Estimated by a model fitted to DFT

monoclinic ZrO2 (P21/c), Be at a site normally held by Zr as a nearest neighbour of the H_i defect by ML-predicted HSE06 (remark: shallow levels aren't counted) -> position of the +1/-1 level above the VBM 1.19 eV
monoclinic HfO2, one Fe atom in place of a host Hf atom immediately neighbouring Na occupying one Hf site by ML-estimated HSE06 -> pair binding energy (Fe_Hf(-1) + Na_Hf(-1) → Fe_Hf–Na_Hf(-2)) 0.55 eV
3C-SiC (F-43m), Mg on the C sublattice directly beside Ge on the Si sublattice by surrogate HSE06 (remark: shallow levels aren't counted) -> transition level above valence band (+2/+1) 0.61 eV
beta-Ga2O3 (C2/m), Al at a Ga site paired with Te at an O site by ML-HSE06 (remark: shallow levels aren't counted) -> +4/+2 level below the conduction band minimum 3.27 eV